crystal & space group & functional & mean of the two principal surface stresses (tension positive) [N/m] \\
\hline
SbSc₅Se₄ (011) & Immm, #71 & ML-r²SCAN & 1.05 \\
Al₂₀V₂Y (110) & Fd3̄m, #227 & ML-r²SCAN & 2.29 \\